Surrogate-model predictions

Q: What does estimated HSE06 hybrid DFT give for Br on N's site next to Li on Al's site in wurtzite AlN (space group P63mc)?
A: The binding energy (isolated defects minus complex) for (Br(N)–Li(Al))²⁻ formed from Br(N)⁰ + Li(Al)²⁻ is 1.28 eV.

Q: What does surrogate HSE06 hybrid DFT give for the Cr-Co pair (Cr(i)–Co(i)) in silicon?
A: The binding energy (isolated defects minus complex) for (Co(i)–Cr(i))¹⁺ formed from Co(i)⁰ + Cr(i)¹⁺ is 0.58 eV.

Q: What does estimated HSE06 hybrid DFT give for the Ti-N pair (TiY–NO) in cubic yttria (space group Ia-3, no. 206)?
A: The binding energy (isolated defects minus complex) for neutral pair from neutral constituents is 2.32 eV.

Q: What does estimated HSE06 hybrid DFT give for the Na-In pair (Na(i)–In(Ga)) in gallium(III) arsenide?
A: The binding energy (isolated defects minus complex) for neutral pair from neutral constituents is 0.04 eV.